Mo (100) [Im-3m] contact to Gd₂O₃ (110) [Ia-3] by ML-r2SCAN+rVV10 with HSE06 band edges (remark: this method failed a lab check; 4f levels left out) -> Φ_Bp 4.1 eV
CoSn₂ (101) [I4/mcm] contact to Na₂Se (111) [Fm-3m] by ML-r2SCAN+rVV10 with HSE06 band edges (remark: this method failed a lab check) -> Φ_Bp 1.8 eV
Cu (100) [Fm-3m] contact to MgO (100) [Fm-3m] by ML-r2SCAN+rVV10 with HSE06 band edges (remark: this method failed a lab check) -> Φ_Bp 3.3 eV
I4/mmm WSi2(101) on P-4m2 AlGaAs2(100) [zincblende (110)] by ML-r2SCAN+rVV10 with HSE06 band edges (remark: this method failed a lab check) -> Φ_Bp 1.0 eV
P-6m2 MoC(10-10) on P3221 SiO2(01-11) by ML-r2SCAN+rVV10 with HSE06 band edges (remark: this method failed a lab check) -> Φ_Bp 4.3 eV
Mo₂N (101) [I4₁/amd] contact to LiZnN (110) [F-43m] by ML-r2SCAN+rVV10 with HSE06 band edges (remark: this method failed a lab check) -> Φ_Bp 1.6 eV
MoC (10-10) [P-6m2] contact to InVO₄ (001) [Cmcm] by ML-r2SCAN+rVV10 with HSE06 band edges (remark: this method failed a lab check) -> Φ_Bp 3.1 eV
PtTe (0001) [R-3m] contact to GaAs (110) [F-43m] by ML-r2SCAN+rVV10 with HSE06 band edges (remark: this method failed a lab check) -> Φ_Bp 0.4 eV
Cmcm TiSi2(010) on Fd-3m La2Hf2O7(110) by ML-r2SCAN+rVV10 with HSE06 band edges (remark: this method failed a lab check) -> Φ_Bp 4.1 eV
PrCd (100) [Pm-3m] contact to ZrO₂ (111) [Fm-3m] by ML-r2SCAN+rVV10 with HSE06 band edges (remark: this method failed a lab check; 4f levels left out) -> Φ_Bp 4.4 eV
TiSi₂ (010) [Cmcm] contact to BaNiO₃ (11-20) [P6₃/mmc] by ML-r2SCAN+rVV10 with HSE06 band edges (remark: this method failed a lab check) -> Φ_Bp 2.7 eV
Fe (100) [Im-3m] contact to GeSe (100) [Pnma] by ML-r2SCAN+rVV10 with HSE06 band edges (remark: this method failed a lab check) -> Φ_Bp 0.9 eV
Fm-3m Rh(110) on Ia-3 AgSbF6(110) by ML-r2SCAN+rVV10 with HSE06 band edges (remark: this method failed a lab check) -> Φ_Bp 2.4 eV
P63/mmc NbSe2(0001) on P-3m1 BaMg2Sb2(0001) by ML-r2SCAN+rVV10 with HSE06 band edges (remark: this method failed a lab check) -> Φ_Bp 0.0 eV
AuSn (10-11) [P6₃/mmc] contact to PbS (110) [Fm-3m] by ML-r2SCAN+rVV10 with HSE06 band edges (remark: this method failed a lab check) -> Φ_Bp 0.5 eV
Pnma Ni2Si(100) on I23 Al12GeO20(100) by ML-r2SCAN+rVV10 with HSE06 band edges (remark: this method failed a lab check) -> Φ_Bp 3.9 eV
ScRh₃ (111) [Pm-3m] contact to BaSrTi₂O₆ (100) [I4mm] [perovskite (110)] by ML-r2SCAN+rVV10 with HSE06 band edges (remark: this method failed a lab check) -> Φ_Bp 3.2 eV
Cr (110) [Im-3m] contact to BaMoO₄ (001) [I4₁/a] by ML-r2SCAN+rVV10 with HSE06 band edges (remark: this method failed a lab check) -> Φ_Bp 4.7 eV
Al (110) [Fm-3m] contact to SrZrO₃ (100) [Pm-3m], fit 4 by ML-r2SCAN+rVV10 with HSE06 band edges (remark: this method failed a lab check) -> Φ_Bp 3.9 eV
TaN (11-20) [P-6m2] contact to Cu₂HgSiS₄ (010) [Pmn2₁] by ML-r2SCAN+rVV10 with HSE06 band edges (remark: this method failed a lab check) -> Φ_Bp 0.9 eV
AuZn (110) [Pm-3m] contact to Ba₂ZrS₄ (001) [I4/mmm] by ML-r2SCAN+rVV10 with HSE06 band edges (remark: this method failed a lab check) -> Φ_Bp 1.8 eV
Ag (100) [Fm-3m] contact to AgYTe₂ (100) [P-42₁m] by ML-r2SCAN+rVV10 with HSE06 band edges (remark: this method failed a lab check) -> Φ_Bp 0.7 eV
WP₂ (010) [Cmc2₁] contact to SiC₂N₄ (100) [Pn-3m] by ML-r2SCAN+rVV10 with HSE06 band edges (remark: this method failed a lab check) -> Φ_Bp 2.3 eV
Ti₃InN (100) [Pm-3m] contact to Na₂O (111) [Fm-3m] by ML-r2SCAN+rVV10 with HSE06 band edges (remark: this method failed a lab check) -> Φ_Bp 3.2 eV